Surrogate-model predictions

ML-estimated r²SCAN+rVV10 gives rhombohedral Bi2GeTe4(0001) with an orthorhombic GeS(100) overlayer a work of separation of 0.3 J/m². ML-estimated r²SCAN+rVV10 gives monoclinic NbAs2(20-1) with a fcc Ag(110) overlayer a work of separation of 1.8 J/m². ML-estimated r²SCAN+rVV10 predicts that Li(110) in contact with WSi2(001) (molybdenum disilicide structure) (remark: this method has passed no lab check, and failed one on pairs that react) has a work of separation of 2.4 J/m². ML-estimated r²SCAN+rVV10 gives tetragonal NiF2(100) with an orthorhombic Ag2O3(010) overlayer a work of separation of 0.8 J/m².